Estimated by a model fitted to DFT

Within ML-HSE06, vacancy-assisted diffusion of substitutional Ca on B sites in zinc-blende BAs (charge state +2) is found to have a migration barrier of 3.68 eV.
Within surrogate HSE06, Cl on C's site next to P on C's site in C (space group Fd-3m) is found to have a binding energy E_b for neutral pair from neutral constituents (positive if bound) of 2.14 eV.
Within surrogate HSE06, the (Cd_Ge + S_O) complex in alpha-quartz GeO2 (remark: shallow levels aren't counted) is found to have a transition level ε(0/1-) measured from the VBM of 3.08 eV.
The (Be_In + H_i) complex in bixbyite In2O3 was studied in ML-estimated HSE06, where its binding energy E_b for Be_In^0 + H_i^1+ → (Be_In-H_i)^1+ (positive if bound) equals 0.65 eV.
Sr_i migration in β-Ga2O3 (charge state +2) was studied in ML-predicted r2SCAN, where its migration barrier equals 0.79 eV.
The (Lu_Si + N_Si) complex in 3C-SiC (space group F-43m) was studied in ML-estimated HSE06, where its binding energy E_b for neutral pair from neutral constituents (positive if bound) equals 2.64 eV.
Cr_i migration in InP (charge state +3) was studied in ML-estimated r2SCAN, where its migration barrier equals 1.48 eV.
Within estimated HSE06, Zr migration by the interstitial mechanism in YF3 (space group Pnma) (orthorhombic, charge +4) is found to have a migration barrier of 2.41 eV.